Estimated by a model fitted to DFT

## NiSb(10-11) on hexagonal ZnS(10-10)
estimated r2SCAN+rVV10 results
remark: this method failed a lab check: work of separation
ideal work of separation (W_sep): 1.36 J m⁻²

## AgBr(100) on RuSe2(100)
estimated r2SCAN+rVV10 results
ideal work of separation (W_sep): 1.01 J m⁻²

## TiSe2(0001) on HgIn(01-12)
estimated r2SCAN+rVV10 results
ideal work of separation (W_sep): 0.63 J m⁻²

## Pt6Si5(001) on FeAl3Si2(001)
estimated r2SCAN+rVV10 results
ideal work of separation (W_sep): 3.52 J m⁻²

## Ni(111) on YAlO3(100) (orthorhombic perovskite structure)
estimated r2SCAN+rVV10 results
remark: this method failed a lab check: a work of adhesion's change between two substrates
separation work: 1.51 J m⁻²

## Pt(111) on Ba3V2O8(01-12)
estimated r2SCAN+rVV10 results
remark: this method failed a lab check: work of separation
ideal work of separation (W_sep): 0.83 J m⁻²

## ScB2(10-11) on Ti3O(0001)
estimated r2SCAN+rVV10 results
ideal work of separation (W_sep): 3.7 J m⁻²

## SrS2(001) on AlSb(110)
estimated r2SCAN+rVV10 results
ideal work of separation (W_sep): 1.73 J m⁻²

## Pb(001) in contact with Nb2C(0001)
estimated r2SCAN+rVV10 results
remark: this method has passed no lab check, and failed one on pairs that react
separation work: 2.56 J m⁻²

## cubic La(100) on TiGa3(101)
estimated r2SCAN+rVV10 results
ideal work of separation (W_sep): 2.74 J m⁻²

## BaCu2O2(100) on trigonal GeO2(10-10)
estimated r2SCAN+rVV10 results
ideal work of separation (W_sep): 1.61 J m⁻²

## Li(110) in contact with HfSi(111)
estimated r2SCAN+rVV10 results
remark: this method has passed no lab check, and failed one on pairs that react
separation work: 1.85 J m⁻²

## I4/mmm SnF4(001) on P-3m1 CaMg2Bi2(0001)
estimated r2SCAN+rVV10 results
ideal work of separation (W_sep): 0.96 J m⁻²

## Ba2ZnBi2(010) on NaH(100)
estimated r2SCAN+rVV10 results
ideal work of separation (W_sep): 0.39 J m⁻²

## Ni3C(10-14) on LaRh2(111)
estimated r2SCAN+rVV10 results
ideal work of separation (W_sep): 3.31 J m⁻²

## I4/mcm Zr2Ni(110) on Pnma ThSe2(100)
estimated r2SCAN+rVV10 results
remark: this method failed a lab check: work of separation
ideal work of separation (W_sep): 2.14 J m⁻²

## Pt2Si(101) on Zr2Se(100)
estimated r2SCAN+rVV10 results
ideal work of separation (W_sep): 2.09 J m⁻²

## BiOI(001) on hexagonal ZnS(10-10) [4H polytype]
estimated r2SCAN+rVV10 results
ideal work of separation (W_sep): 0.23 J m⁻²

## NbSe2(0001) on Ti3AlN(100)
estimated r2SCAN+rVV10 results
ideal work of separation (W_sep): 1.93 J m⁻²

## AuSn(10-11) on Pb(110)
estimated r2SCAN+rVV10 results
ideal work of separation (W_sep): 1.31 J m⁻²

## Cu(100) on ZrSe3(001)
estimated r2SCAN+rVV10 results
remark: this method failed a lab check: work of separation
ideal work of separation (W_sep): 1.28 J m⁻²

## ScB12(111) on rhombohedral Ga2O3(10-11)
estimated r2SCAN+rVV10 results
remark: this method failed a lab check: work of separation
ideal work of separation (W_sep): 3.21 J m⁻²

## TaB2(10-11) on CuSe2(101)
estimated r2SCAN+rVV10 results
ideal work of separation (W_sep): 1.65 J m⁻²

## TaO2(100) on Ru(0001)
estimated r2SCAN+rVV10 results
ideal work of separation (W_sep): 2.06 J m⁻²